# Surrogate-model predictions (not first-principles results)

K3Al4Ga2As5P2 (R3m, #160) by ML-r²SCAN+SOC => band gap E_g including spin-orbit coupling (r2SCAN) 1.2 eV
SrIn2Si2O8 (P21/c) by ML-r²SCAN+SOC => k-linear spin-splitting coefficient of the valence band 0.000 eV Å
film of cubic LaRh2(100) on orthorhombic Pd2B(010) by ML-r²SCAN+rVV10 => CPD -1.0 eV
La3AlSe6 (Cmc2_1, #36) by ML-r²SCAN and HSE06 => maximum k_t² 0.1 %